Estimated by a model fitted to DFT

Q: What does ML-r2SCAN give for tantalum diffusing interstitially in TiO2 (titania) [I41/amd, tetragonal] (anatase, +2 charge state)?
A: The migration barrier is 1.54 eV.

Task: estimate the ML-estimated HSE06 result for a vanadium interstitial defect next to a sulfur dopant on a nitrogen site in AlN (aluminium nitride).
Answer: binding energy (positive if they attract) (S_N(+1) + vanadium_i(+1) → S_N–vanadium_i(+2)) -0.44 eV

Q: What does surrogate HSE06 give for Li on Al's site next to Mg on Al's site in α-Al2O3 [R-3c] (remark: shallow levels aren't counted)?
A: The transition level above valence band (-2/-3) is 2.32 eV.

Task: estimate the estimated HSE06 result for Ti on Sn's site next to interstitial H in rutile SnO2 [P42/mnm].
Answer: binding energy (positive if they attract) (Ti_Sn(0) + H_i(+1) → Ti_Sn–H_i(+1)) 0.23 eV

Task: estimate the ML-r2SCAN result for zirconium diffusing interstitially in Si2N2O (disilicon dinitride oxide) [Cmc21, orthorhombic] (orthorhombic, +4 charge state).
Answer: migration barrier 1.46 eV

Q: What does ML-HSE06 give for the In_Hf–Ag_Hf complex in hafnon (hafnium orthosilicate) (remark: shallow levels aren't counted)?
A: The transition level above valence band (+1/0) is 0.15 eV.

Q: What does ML-estimated HSE06 give for the Mn_i–S_C complex in β-carborundum?
A: The binding energy (positive if they attract) (between neutral defects) is 0.25 eV.

Task: estimate the ML-estimated HSE06 result for the H_i–Nb_Si complex in ZrSiO4 (zirconium orthosilicate) [I41/amd, tetragonal].
Answer: binding energy (positive if they attract) (Fermi level at mid-gap) -0.2 eV